Q: What does ML-r2SCAN with HSE06 band edges give for P vacancy in Sr3Mg2Cu2P4 (P-3m1) (in the growth that favours it most) (remark: further charges may be stable)?
A: The formation energy (E_F = E_g/2) is 1.99 eV.

Q: What does ML-DFT-r2SCAN give for the (100) surface of Cs3Zn(NO3)I4 (Pnma) (from the bulk band edges)?
A: The E_vac − E_VBM is 5.72 eV.